Crystal  Symmetry  Method  Result
Pm-3m ErMg(100) on P63/mmc Mg(10-11), fit 2  -  ML-r²SCAN+rVV10  contact potential -0.69 eV
LiFeV(P2S7)2  P1, No. 1  ML-r²SCAN+U  magnetisation 0.058 T